formula  space group  functional  G [GPa]
rhombohedral zinc titanium oxide ZnTiO3  R-3, #148  ML-r²SCAN+U  62
Ga2PbC  P63/mmc  ML-r2SCAN meta-GGA  32
MnAlFe4CoW4  F-43m  ML-r2SCAN meta-GGA  123
monoclinic rubidium lanthanum indium telluride RbLa4InTe4  P2/m, #10  ML-r²SCAN+rVV10  21
orthorhombic Ti-Ta-Nb compound TiTa14Nb  Cmmm, #65  ML-r2SCAN meta-GGA  57
Au2In5Bi  P4/mmm  ML-r2SCAN meta-GGA  11
monoclinic CoFe7Si4O16  Pc, #7  ML-r²SCAN+U  51
tetragonal samarium palladium silicide SmPd2Si2  I4/mmm, #139  ML-r2SCAN meta-GGA  64
hexagonal vanadium tin selenide VSn5Se7  P6_3/mmc, #194  ML-r2SCAN meta-GGA  19
Na3SrGd3Hg2F18  Cmcm  ML-r2SCAN meta-GGA  28
rhombohedral Y-Mg-Au-Zn compound YMgAuZn  R-3, #148  ML-r2SCAN meta-GGA  27
Ni7MgTi6Ir2O24  Cm  ML-r2SCAN meta-GGA  67
KBe2B2O4(BO3)  Pmn21  ML-r2SCAN meta-GGA  39
Sc4Ti2C5  C2/m  ML-r2SCAN meta-GGA  103
orthorhombic molybdenum aluminum boride Mo4AlB4  Immm, #71  ML-r2SCAN meta-GGA  183
cubic Zr-Cr-Ag compound Zr2CrAg  Pm-3m, #221  ML-r2SCAN meta-GGA  37
Li10N3Cl  P-6m2  ML-r2SCAN meta-GGA  35
trigonal Hf3Ni4P8Pt6  P-3m1, #164  ML-r2SCAN meta-GGA  48
monoclinic rubidium scandium titanium nitride RbScTi2N4  P2_1/m, #11  ML-r2SCAN meta-GGA  83
tetragonal Ca-Ti-Rh compound CaTi2Rh2  I4/mmm, #139  ML-DFT (PBEsol)  31
tetragonal La-Co-Rh compound La8CoRh5  I-4, #82  ML-r2SCAN meta-GGA  16
cubic Ti-Mn-Bi compound TiMnBi  F-43m, #216  ML-r2SCAN meta-GGA  38
rhombohedral niobium iron technetium oxide Nb3FeTc4O15  R-3, #148  ML-r2SCAN meta-GGA  91
rhombohedral Sc-Mg-Cd-Pd compound Sc4MgCd2Pd  R3m, #160  ML-r2SCAN meta-GGA  31